Output of a DFT surrogate for real and hypothetical materials.

When a-Ge$_{0.72}$Si$_{0.28}$O$_2$ is calculated with ML-r2SCAN+rVV10 (remark: a learned potential made the glass), the Young's modulus is 49 GPa.